Output of a DFT surrogate for materials that may not exist (not first-principles results):

1. PbMg2O4 [R3m]: ML-r2SCAN modulus of rigidity (G) 55 GPa
2. Bi1 F6 Mn1 [P21/c]: ML-r2SCAN+U modulus of rigidity (G) 18.9 GPa
3. Sr3ScInSb4 [Cc]: ML-r2SCAN modulus of rigidity (G) 18.6 GPa
4. Cl18 Fr1 K1 Mn8 [P-1]: ML-r2SCAN+U+rVV10 modulus of rigidity (G) 12.5 GPa
5. RbSrSnVO6 [P-1]: ML-r2SCAN modulus of rigidity (G) 40.7 GPa
6. SrCa2LaRu [P4/mmm]: ML-r2SCAN modulus of rigidity (G) 16.5 GPa
7. Li2 N3 Si1 Y1 [Pmmn]: ML-r2SCAN+rVV10 modulus of rigidity (G) 84 GPa
8. Ca3 Mo1 O5 [C2/m]: ML-r2SCAN modulus of rigidity (G) 64 GPa
9. IrTe2 [P-3m1]: ML-r2SCAN+rVV10 modulus of rigidity (G) 25.0 GPa
10. Ti9CuGe7Pt5 [R3]: ML-r2SCAN modulus of rigidity (G) 64 GPa
11. Al1 Cu4 S2 Sb1 Te2 [P31c]: ML-r2SCAN+rVV10 modulus of rigidity (G) 22.3 GPa
12. Ag1 Al1 Be2 S4 [Cc]: ML-r2SCAN modulus of rigidity (G) 40.6 GPa
13. Ba2 O6 Pr1 Sb1 [R-3]: ML-r2SCAN modulus of rigidity (G) 54 GPa
14. C3H9BF3P [P21/m]: ML-r2SCAN+rVV10 modulus of rigidity (G) 5.3 GPa
15. Ba1 Cu1 Pd1 [Imma]: ML-r2SCAN+rVV10 modulus of rigidity (G) 20.5 GPa
16. CuSb3H10C4N9 [P21/c]: ML-r2SCAN+rVV10 modulus of rigidity (G) 9.2 GPa
17. CoSnSb12Ru3 [C2/m]: ML-PBEsol modulus of rigidity (G) 60 GPa
18. Sr4MgNiTe6O24 [R-3m]: ML-r2SCAN modulus of rigidity (G) 53 GPa
19. Ag1 Ga4 Rh5 [Immm]: ML-r2SCAN modulus of rigidity (G) 77 GPa
20. Sr2P2O5 [P61]: ML-r2SCAN+U modulus of rigidity (G) 26.0 GPa
21. Ni2IrInB [P4/mmm]: ML-r2SCAN modulus of rigidity (G) 63 GPa
22. ZrScMnTcRu2 [P4/mmm]: ML-r2SCAN modulus of rigidity (G) 84 GPa
23. Cl1 O4 Sb2 Y1 [P4212]: ML-r2SCAN modulus of rigidity (G) 32.2 GPa
24. Al5 Se1 Si2 Te4 [C2/m]: ML-r2SCAN+D4 modulus of rigidity (G) 15.0 GPa